Approximate values from a learned model.

| compound | symmetry | method | CIELAB lightness L* |
|---|---|---|---|
| Y2Ge3 | Fmmm | ML-r²SCAN | 79 |
| tetragonal Ti-Cu-Sn compound TiCuSn₂ | P4/nmm | ML-r²SCAN | 79 |
| SrBAg | I4mm | ML-r²SCAN | 74 |
| orthorhombic Sc-Pt-Al compound Sc₃Pt₃Al | Cmcm | ML-r²SCAN | 76 |
| ZrMo2 | I41/amd | ML-r²SCAN | 82 |
| orthorhombic La-Th-Ru compound LaThRu₂ | Pmmn | ML-r²SCAN | 80 |
| rhombohedral indium hafnium telluride (InHf₄Te₈) | R3̄m | ML-r2SCAN+rVV10 | 67 |
| GdNbGe3Pd2 | P-421m | ML-r²SCAN | 77 |
| Ba8S5Sb | I-4 | ML-r²SCAN | 47 |
| rhombohedral Cs₃Zr₂Nb₄In₁₃Ni₉ | R3̄m | ML-r2SCAN+rVV10 | 76 |
| rhombohedral Y-Al-Zn compound Y₃Al₇Zn₂ | R3̄m | ML-r²SCAN | 83 |
| Sc3Co2ZnIn3 | P-6 | ML-r²SCAN | 79 |
| hexagonal yttrium gallium antimonide (Y₇Ga₁₆Sb) | P6/mmm | ML-r²SCAN | 82 |
| F3Au2Zn3 | Cmcm | ML-r²SCAN | 73 |
| Hf6PdSr | I4/mmm | ML-r²SCAN | 79 |
| rhombohedral vanadium zirconium boride (VZrB₂₄) | R3̄m | ML-r²SCAN | 63 |
| Zn4Co3Ni9As8 | Pmmm | ML-r²SCAN | 76 |
| trigonal Mg-Zr-Pt-Al compound MgZrPt₂Al₂ | P3̄m1 | ML-r²SCAN | 75 |
| cubic Nb-Sc-Pt compound Nb₆ScPt | Pm3̄ | ML-r²SCAN | 85 |
| cubic Ca-Ag-Ga compound Ca₃Ag₄Ga₄ | I4̄3m | ML-r²SCAN | 83 |
| orthorhombic La-Mg-Ag compound LaMg₆Ag₆ | Immm | ML-r²SCAN | 89 |
| orthorhombic Zr-Cu-Ir compound Zr₄CuIr₃ | Pmm2 | ML-r²SCAN | 77 |
| La2Ge3P | Pmm2 | ML-r²SCAN | 77 |
| orthorhombic Hf-Co-Pt compound HfCoPt₆ | Imm2 | ML-r²SCAN | 81 |